orthorhombic Sr₂YAg₃Se₃S₂ in Cmcm by ML-r2SCAN with spin–orbit coupling -> spin-orbit-induced spin splitting in the conduction band 0.0 meV
orthorhombic C₁₁H₁₀Br₄O in Aea2 by ML-r2SCAN with spin–orbit coupling -> spin-orbit-induced spin splitting in the conduction band 0.1 meV
orthorhombic RhSn₈Ge₇F₄₈ in Fmmm by ML-r2SCAN with spin–orbit coupling -> spin-orbit-induced spin splitting in the conduction band 0.0 meV
orthorhombic Li₂PbTeO₆ in Pnn2 by ML-r2SCAN with spin–orbit coupling -> spin-orbit-induced spin splitting in the conduction band 0.0 meV
tetragonal CaLaAlO₄ in I4mm by ML-r2SCAN with spin–orbit coupling -> spin-orbit-induced spin splitting in the conduction band 0.0 meV
triclinic Ag₉Si₂O₈(NO₃) in P1 by ML-r2SCAN with spin–orbit coupling -> spin-orbit-induced spin splitting in the conduction band 0.0 meV
tetragonal BaAl₂Se₄ in I422 by ML-r2SCAN with spin–orbit coupling -> spin-orbit-induced spin splitting in the conduction band 0.1 meV
RbSnSbI6 in Cm by ML-r2SCAN with spin–orbit coupling -> spin-orbit-induced spin splitting in the conduction band 25.8 meV
trigonal Sr₃Al₂WO₉ in P3̄m1 by ML-r2SCAN with spin–orbit coupling -> spin-orbit-induced spin splitting in the conduction band 0.0 meV
trigonal RbK₂In₃O₆ in P3̄m1 by ML-r2SCAN with spin–orbit coupling -> spin-orbit-induced spin splitting in the conduction band 0.0 meV
AlInTe2S in R3m by ML-r2SCAN with spin–orbit coupling -> spin-orbit-induced spin splitting in the conduction band 18.2 meV
triclinic C₆H₈FSbO₂ in P1̄ by ML-r2SCAN with spin–orbit coupling -> spin-orbit-induced spin splitting in the conduction band 0.0 meV